Estimated by a model fitted to DFT

Crystal; Symmetry; Case; Functional; Remark; Result
silicon; -; P_Si-Fe_i pair; ML-predicted HSE06; shallow levels aren't counted; +1/0 charge-state transition energy above the VBM 1.12 eV
HfZrO4; Pc; complex of a Ga_Hf substitution and sodium on the hafnium site, an ordered alloy; estimated HSE06; -; stabilization energy of the pair in Ga_Hf(0) + Na_Hf(0) → Ga_Hf–Na_Hf(0) 1.12 eV
rock-salt MgO; -; interstitially diffusing Ag [0]; surrogate r2SCAN; -; migration barrier 0.29 eV
rhombohedral LaAlO3; -; Be on La's site next to Ca on La's site; ML-estimated HSE06; shallow levels aren't counted; -1/-2 thermodynamic level below the CBM 4.49 eV
YF3; Pnma; migration of interstitial B, orthorhombic, charge +1; surrogate r2SCAN; -; hopping barrier for long-range diffusion 0.94 eV
zinc-blende CdTe; -; sodium atom occupying a cadmium site beside substitutional nitrogen on the tellurium sublattice; estimated HSE06; -; binding energy (positive if they attract) (N_Te(-1) + Na_Cd(-1) → N_Te–Na_Cd(-2)) 0.13 eV
zinc-blende GaAs; F-43m; nearest-neighbour pair of Cd occupying one Ga site and interstitial Be; ML-estimated HSE06; -; binding energy at E_F = the conduction band's bottom 0.3 eV
4H-SiC; -; complex of substitutional Al on the Si sublattice and substitutional Cl on the C sublattice; estimated HSE06; shallow levels aren't counted; depth of the -1/-2 level below the CBM 0 eV
monoclinic ZrO2; -; Ta on Zr's site next to Ti on Zr's site; estimated HSE06; shallow levels aren't counted; energy of the -1/-2 transition above the valence band top 5.14 eV
beta-Si3N4; -; Fe on Si's site next to Zr on Si's site; ML-HSE06; shallow levels aren't counted; -2/-3 level relative to the VBM 5.45 eV
CoSi2; -; F on Si moving with a neighbouring V_Si, fluorite-type; ML-predicted r2SCAN; -; hopping barrier for long-range diffusion 1.86 eV
CuAu-I ordered InGaAs2; P-4m2; Ge in place of one Ga atom beside a Cd atom occupying a Ga site, an ordered alloy; ML-HSE06; -; binding energy (positive if they attract) (Cd_Ga(-1) + Ge_Ga(+1) → Cd_Ga–Ge_Ga(0)) 0.28 eV
zinc-blende SiGe; F-43m; B occupying one Ge site and Ni substituting for Ge side by side, an ordered alloy; surrogate HSE06; -; energy lowering upon pairing, B_Ge(-1) + Ni_Ge(-1) → B_Ge–Ni_Ge(-2) -0.2 eV
monoclinic HfO2; -; Sr in place of one Hf atom beside Al in place of one Hf atom; ML-estimated HSE06; -; binding energy of the pair in charge state -1 1.77 eV
wurtzite AlN; -; Sn substituting for Al next to Zr in place of one Al atom; surrogate HSE06; shallow levels aren't counted; -1/-2 ionization level above the VBM 5.36 eV
wurtzite ZnO; -; F occupying one O site paired with substitutional Hf on the Zn site at nearest-neighbour distance; ML-predicted HSE06; shallow levels aren't counted; +3/+1 thermodynamic level (from VBM) 2.32 eV